Estimated by a model fitted to DFT

P63/mmc Co(0001) on P-31m SrSb2O6(11-20) | surrogate r²SCAN+rVV10 (remark: this method failed a lab check: work of separation) | work of separation 2.37 J/m²
CsCl-type ErMg(111) on top of orthorhombic Zr3AlN(010) | surrogate r²SCAN+rVV10 | work of separation 3 J/m²
sulvanite-type Cu3TaTe4(110) on top of cubic Rb2O(110) | surrogate r²SCAN+rVV10 | work of separation 0.76 J/m²
P63/mmc GaS(0001) on Fd-3m C(110) | surrogate r²SCAN+rVV10 | work of separation 0.32 J/m²
Pm-3m PdCu3(100) on P63/mmc Ta2GaC(0001) | surrogate r²SCAN+rVV10 | work of separation 4.82 J/m²
tetragonal Nb5Si3(100) on top of β-Mn-type Mo3Al2C(100) | surrogate r²SCAN+rVV10 | work of separation 4.29 J/m²
cubic Laves phase YNi2(111) on top of hexagonal BN(0001) | surrogate r²SCAN+rVV10 (remark: this method failed a lab check: work of separation) | work of separation 1.13 J/m²
tetragonal Mo2N(001) on top of tetragonal TaRu(110) | surrogate r²SCAN+rVV10 | work of separation 4.51 J/m²
I4122 CdAs2(100) on P63/mmc BaAgP(0001) | surrogate r²SCAN+rVV10 | work of separation 1.77 J/m²
orthorhombic AlGaN2(010) [wurtzite (10-10)] on top of trigonal CaSb2O6(11-20) | surrogate r²SCAN+rVV10 | work of separation 2.58 J/m²
hexagonal Tc(10-11) on top of monoclinic ZnSiO3(100) | surrogate r²SCAN+rVV10 (remark: this method failed a lab check: work of separation) | work of separation 1.89 J/m²
cubic ZnTe(110) on top of cubic BaZrO3(110) | surrogate r²SCAN+rVV10 | work of separation 1.05 J/m²